At the ML-r²SCAN level, LuV₂Al₂₀ in Fd-3m shows an optical reflectivity R at 633 nm of 69.4 %.
At the ML-r²SCAN level, La2Pt4Sn3Pd in P-4m2 shows an optical reflectivity R at 633 nm of 51.7 %.
At the ML-r²SCAN level, LaNi2Zn in R-3m shows an optical reflectivity R at 633 nm of 57.6 %.
According to ML-r²SCAN, HfNi₂Au in P4/mmm has an optical reflectivity R at 633 nm of 56.3 %.
At the ML-r²SCAN level, Hf₃Ta₁₂NbN₁₄ in I-42d shows an optical reflectivity R at 633 nm of 64.6 %.
According to ML-r²SCAN, Ba₂PdCuGa₄ in Amm2 has an optical reflectivity R at 633 nm of 52.8 %.
According to ML-r²SCAN, HfMgGe4Ir3Pt3 in P63/mmc has an optical reflectivity R at 633 nm of 48.9 %.
According to ML-r²SCAN, Co₂MnSi₂ in P-3m1 has an optical reflectivity R at 633 nm of 48.6 %.
According to ML-r²SCAN, Sr3Pt4Ga2 in C2/m has an optical reflectivity R at 633 nm of 49.2 %.
According to ML-r²SCAN, Sr₆LaMg₂₃Cu₅Si₃ in Cmcm has an optical reflectivity R at 633 nm of 65.4 %.
At the ML-r²SCAN level, VPd9Mg2 in P4/mmm shows an optical reflectivity R at 633 nm of 67.7 %.
According to ML-r²SCAN, LaHfCu10 in Pmmm has an optical reflectivity R at 633 nm of 62.3 %.
At the ML-r²SCAN level, ZnMg₂Au₂ in Cmmm shows an optical reflectivity R at 633 nm of 81.8 %.
According to ML-r²SCAN, VInGa₄Fe₂ in P4/mmm has an optical reflectivity R at 633 nm of 56.6 %.
According to ML-r²SCAN, Y₆Au₅Sn in Immm has an optical reflectivity R at 633 nm of 46.4 %.
At the ML-r²SCAN level, Zr₂Al₈Rh₉Au₄ in P6₃/mmc shows an optical reflectivity R at 633 nm of 55.9 %.
According to ML-r²SCAN, ZrCu₄Cd in F-43m has an optical reflectivity R at 633 nm of 69.6 %.
At the ML-r²SCAN level, Ca₆Mn₂SnSb₃ in Cm shows an optical reflectivity R at 633 nm of 38.7 %.
At the ML-r²SCAN level, Sr₄N₅Si₂ in P2/m shows an optical reflectivity R at 633 nm of 13.7 %.
At the ML-r²SCAN level, Zr₃TiN in Cmcm shows an optical reflectivity R at 633 nm of 55.6 %.
According to ML-r²SCAN, W₃Cu₄ in I4/mmm has an optical reflectivity R at 633 nm of 57.7 %.
According to ML-r²SCAN, SrZr₃In₃ in Pmmn has an optical reflectivity R at 633 nm of 51.5 %.
According to ML-r²SCAN, SrCu₃Ir₆Pt₁₈ in P-4m2 has an optical reflectivity R at 633 nm of 72.5 %.
At the ML-r²SCAN level, CaOs2Al10 in Cmcm shows an optical reflectivity R at 633 nm of 53.2 %.